Surrogate-model predictions

compound	space group	case	method	remark	result
zinc oxide	-	Cu–P complex (Cu$_\text{Zn}$–P$_\text{Zn}$)	estimated DFT-HSE06	shallow levels aren't counted	(+3/+2) charge transition level above the VBM 1.53 eV
monoclinic zirconia	-	Nb–Ni complex (Nb$_\text{Zr}$–Ni$_\text{Zr}$)	estimated DFT-HSE06	shallow levels aren't counted	(+2/+1) charge transition level above the VBM 0.4 eV
4H-SiC	P63mc	B on C's site next to interstitial Mn	surrogate DFT-HSE06	shallow levels aren't counted	(+1/0) charge transition level above the VBM 1.82 eV
monoclinic HfO2	P21/c	Si on O's site next to interstitial F	surrogate DFT-HSE06	shallow levels aren't counted	(+1/0) charge transition level above the VBM 3.27 eV
low quartz (silica)	-	Ca–Ga complex (Ca$_\text{Si}$–Ga$_\text{Si}$)	ML-predicted DFT-HSE06	shallow levels aren't counted	(-1/-2) charge transition level above the VBM 3.57 eV
IGZO	P2/m	Mn–vacancy complex (Mn$_\text{Zn}$–v$_\text{Ga}$), ordered mixed crystal	ML-DFT-HSE06	shallow levels aren't counted	(-1/-2) charge transition level above the VBM 1.65 eV
2H-molybdenum disulfide	P6$_{3}$/mmc	Ba–Si complex (Ba$_\text{Mo}$–Si$_\text{Mo}$)	surrogate DFT-HSE06	shallow levels aren't counted	(0/-1) charge transition level above the VBM 0.43 eV
aluminum nitride	-	C–Fe complex (C$_\text{N}$–Fe$_\text{Al}$)	surrogate DFT-HSE06	shallow levels aren't counted	(0/-1) charge transition level above the VBM 2.21 eV
zincblende Si$_{0.5}$Ge$_{0.5}$	F$\bar{4}$3m	Ba–Cu complex (Ba$_\text{Ge}$–Cu$_\text{Ge}$), ordered mixed crystal	ML-estimated DFT-HSE06	shallow levels aren't counted	(0/-1) charge transition level above the VBM 0.38 eV
zincblende boron arsenide	-	As–Hf complex (As$_\text{B}$–Hf$_\text{B}$)	ML-predicted DFT-HSE06	shallow levels aren't counted	(+1/0) charge transition level above the VBM 1.81 eV
cubic scandium oxide	-	Li–H complex (Li$_\text{Sc}$–H$_\text{i}$)	surrogate DFT-HSE06	shallow levels aren't counted	(+1/0) charge transition level above the VBM 0.89 eV
zinc-blende InP	F-43m	Hf on In's site next to interstitial C	surrogate DFT-HSE06	shallow levels aren't counted	(+1/0) charge transition level above the VBM 0.84 eV
zircon (ZrSiO$_{4}$)	-	Ge–K complex (Ge$_\text{Si}$–K$_\text{i}$)	ML-DFT-HSE06	shallow levels aren't counted	(+1/-1) charge transition level above the VBM 5.12 eV
α-alumina	R$\bar{3}$c	Ga–Sn complex (Ga$_\text{Al}$–Sn$_\text{Al}$)	ML-estimated DFT-HSE06	shallow levels aren't counted	(+1/-1) charge transition level above the VBM 5.77 eV
rutile tin dioxide	P4$_{2}$/mnm	Fe–O complex (Fe$_\text{Sn}$–O$_\text{Sn}$)	ML-predicted DFT-HSE06	shallow levels aren't counted	(-1/-2) charge transition level above the VBM 2.76 eV
aluminum arsenide	-	B–vacancy complex (B$_\text{Al}$–v$_\text{Al}$)	ML-predicted DFT-HSE06	shallow levels aren't counted	(-2/-3) charge transition level above the VBM 1.48 eV